Estimated by a model fitted to DFT

ML-estimated hybrid DFT (HSE06) predicts that Si on Ga's site next to interstitial N in zinc-blende GaAs [F-43m] (remark: shallow levels aren't counted) has a (+/0) charge transition level above the VBM of 0.14 eV.
estimated hybrid DFT (HSE06) predicts that iron at the aluminum position adjacent to gallium at the aluminum position in corundum (Al2O3) (remark: shallow levels aren't counted) has a (2-/3-) charge transition level above the VBM of 7.99 eV.
surrogate hybrid DFT (HSE06) gives fluorine at the oxygen position adjacent to an interstitial chromium atom in m-HfO2 (remark: shallow levels aren't counted) a (2+/+) charge transition level above the VBM of 3.45 eV.
ML-estimated hybrid DFT (HSE06) predicts that I on N's site next to S on N's site in h-BN [P63/mmc] (remark: shallow levels aren't counted) has a (+/0) charge transition level above the VBM of 4.67 eV.
estimated hybrid DFT (HSE06) predicts that potassium at the beryllium position adjacent to an interstitial carbon atom in wurtzite BeO (remark: shallow levels aren't counted) has a (0/-) charge transition level above the VBM of 5.01 eV.
surrogate hybrid DFT (HSE06) predicts that oxygen at the carbon position adjacent to an interstitial cobalt atom in 4H-SiC (remark: shallow levels aren't counted) has a (0/-) charge transition level above the VBM of 3.1 eV.
ML-hybrid DFT (HSE06) predicts that magnesium at the zirconium position adjacent to manganese at the zirconium position in m-ZrO2 (remark: shallow levels aren't counted) has a (+/0) charge transition level above the VBM of 0.98 eV.
surrogate hybrid DFT (HSE06) gives arsenic at the nitrogen position adjacent to silicon at the nitrogen position in AlN (remark: shallow levels aren't counted) a (+/0) charge transition level above the VBM of 2.71 eV.
ML-estimated hybrid DFT (HSE06) gives tungsten at the gallium position adjacent to an interstitial copper atom in β-Ga2O3 [C2/m, No. 12] (remark: shallow levels aren't counted) a (+/0) charge transition level above the VBM of 4.01 eV.
ML-estimated hybrid DFT (HSE06) predicts that arsenic at the oxygen position adjacent to carbon at the silicon position in alpha-quartz SiO2 (remark: shallow levels aren't counted) has a (3+/2+) charge transition level above the VBM of 0.69 eV.
surrogate hybrid DFT (HSE06) gives an oxygen vacancy adjacent to an interstitial iron atom in InGaZnO4 [P2/m, No. 10] (ordered arrangement of the alloy atoms) (remark: shallow levels aren't counted) a (3+/2+) charge transition level above the VBM of 1.73 eV.
ML-estimated hybrid DFT (HSE06) predicts that germanium at the indium position adjacent to sulfur at the oxygen position in cubic In2O3 (remark: shallow levels aren't counted) has a (5+/3+) charge transition level above the VBM of 0.57 eV.